A fitted model's guesses (not simulated directly).

Formula	Functional	Gibbs free energy of grain boundary segregation [eV]
Ru alloyed with La (T = 500 K)	ML-r2SCAN	-1.62
sulfur in hexagonal close-packed cobalt at 550 K	ML-r2SCAN	-0.97
I in Mo at 800 K	ML-r2SCAN	-1.70
N in Cu at 900 K	ML-r2SCAN	-0.56
Al alloyed with Ca (T = 450 K)	ML-r2SCAN	-1.12
Ga in Ir at 600 K	ML-r2SCAN	-0.43
mercury in hexagonal close-packed cobalt at 600 K	ML-r2SCAN	-0.63
Ni alloyed with Sr (T = 650 K)	ML-r2SCAN	-2.18